# A fitted model's guesses for real and hypothetical materials

Task: estimate the ML-r2SCAN+rVV10 result for glassy 60.9B2O3·26.1SiO2·13P2O5 (remark: a learned potential made the glass).
Answer: average bond length d_avg 1.451 Å

Q: What does ML-r2SCAN+rVV10 give for glassy Hf44As11Sb5Te40 (remark: a learned potential made the glass)?
A: The average bond length d_avg is 2.807 Å.

Task: estimate the ML-r2SCAN+rVV10 result for glassy Mg0.57Si0.43O0.776N0.436 (remark: a learned potential made the glass).
Answer: average bond length d_avg 1.916 Å

Task: estimate the ML-r2SCAN+rVV10 result for amorphous B37N38Al25 at 2.755 g/cm³ (remark: a learned potential made the glass).
Answer: average bond length d_avg 1.685 Å

Task: estimate the ML-r2SCAN+rVV10 result for amorphous Hf72Fe28 oxide (remark: a learned potential made the glass).
Answer: average bond length d_avg 2.093 Å

Q: What does ML-r2SCAN+rVV10 give for amorphous As31Se69 (remark: a learned potential made the glass)?
A: The average bond length d_avg is 2.414 Å.

Task: estimate the ML-DFT (r2SCAN) result for melt-quenched amorphous Zr67Si33 (remark: a learned potential made the glass).
Answer: average bond length d_avg 3.062 Å

Q: What does ML-r2SCAN+rVV10 give for glassy 47.1Al2O3·27.9ZnO·25GeO2 (remark: a learned potential made the glass)?
A: The average bond length d_avg is 1.838 Å.

Task: estimate the ML-r2SCAN+rVV10 result for glassy 72.8HfO2·15.6Al2O3·11.6TiO2 (remark: a learned potential made the glass).
Answer: average bond length d_avg 2.029 Å

Q: What does ML-r2SCAN+rVV10 give for glassy 51SiO2·34CaO·15TiO2 (remark: a learned potential made the glass)?
A: The average bond length d_avg is 2.003 Å.

Task: estimate the ML-r2SCAN+rVV10 result for glassy Ni33B15N38H14 (2.310 g/cc) (remark: a learned potential made the glass).
Answer: average bond length d_avg 1.863 Å

Q: What does ML-r2SCAN+rVV10 give for glassy Si0.97Sr0.03O0.606N0.909 (remark: a learned potential made the glass)?
A: The average bond length d_avg is 1.759 Å.

Q: What does ML-r2SCAN+rVV10 give for glassy P31Se28S41 (remark: a learned potential made the glass)?
A: The average bond length d_avg is 2.195 Å.

Q: What does ML-DFT (r2SCAN) give for amorphous Fe84Zr16 (remark: a learned potential made the glass)?
A: The average bond length d_avg is 2.692 Å.

Q: What does ML-r2SCAN+rVV10 give for amorphous As43S10Sb47 (remark: a learned potential made the glass)?
A: The average bond length d_avg is 2.670 Å.

Q: What does ML-DFT (r2SCAN) give for melt-quenched amorphous Fe79B11P10 (remark: a learned potential made the glass)?
A: The average bond length d_avg is 2.512 Å.

Task: estimate the ML-DFT (r2SCAN) result for amorphous Sr66Ta25Cu9 (remark: a learned potential made the glass).
Answer: average bond length d_avg 3.516 Å

Q: What does ML-r2SCAN+rVV10 give for glassy Si0.75Zr0.25O0.255N1.163 (remark: a learned potential made the glass)?
A: The average bond length d_avg is 1.878 Å.

Task: estimate the ML-DFT (r2SCAN) result for melt-quenched amorphous Ni69W17Al14 (remark: a learned potential made the glass).
Answer: average bond length d_avg 2.554 Å

Q: What does ML-r2SCAN+rVV10 give for glassy As22Sb59Te19 (remark: a learned potential made the glass)?
A: The average bond length d_avg is 2.811 Å.

Q: What does ML-r2SCAN+rVV10 give for amorphous Hf92Al8 oxide (remark: a learned potential made the glass)?
A: The average bond length d_avg is 2.089 Å.

Task: estimate the ML-r2SCAN+rVV10 result for glassy Si22C32H46 (1.830 g/cc) (remark: a learned potential made the glass).
Answer: average bond length d_avg 1.860 Å

Q: What does ML-r2SCAN+rVV10 give for glassy 76.5HfO2·21.6Nb2O5·1.9Na2O (remark: a learned potential made the glass)?
A: The average bond length d_avg is 2.075 Å.

Q: What does ML-r2SCAN+rVV10 give for amorphous Se30Te70 (remark: a learned potential made the glass)?
A: The average bond length d_avg is 2.716 Å.

Task: estimate the ML-DFT (r2SCAN) result for glassy Ta71Co15Ti9N5 (remark: a learned potential made the glass).
Answer: average bond length d_avg 2.879 Å

Q: What does ML-r2SCAN+rVV10 give for glassy 65HfO2·35MgO (remark: a learned potential made the glass)?
A: The average bond length d_avg is 2.082 Å.

Task: estimate the ML-r2SCAN+rVV10 result for amorphous P59Ni30Si11 oxide (remark: a learned potential made the glass).
Answer: average bond length d_avg 1.697 Å

Q: What does ML-DFT (r2SCAN) give for melt-quenched amorphous Fe59Ti14W13B14 (remark: a learned potential made the glass)?
A: The average bond length d_avg is 2.588 Å.

Task: estimate the ML-r2SCAN+rVV10 result for amorphous Zn49Te43Mg8 oxide (remark: a learned potential made the glass).
Answer: average bond length d_avg 1.978 Å

Task: estimate the ML-DFT (r2SCAN) result for amorphous Cu88Hf9P3 (remark: a learned potential made the glass).
Answer: average bond length d_avg 2.588 Å

Q: What does ML-r2SCAN+rVV10 give for glassy Ag5As58Se37 (remark: a learned potential made the glass)?
A: The average bond length d_avg is 2.499 Å.

Task: estimate the ML-r2SCAN+rVV10 result for amorphous Sr58Zn34W8 oxide (remark: a learned potential made the glass).
Answer: average bond length d_avg 2.343 Å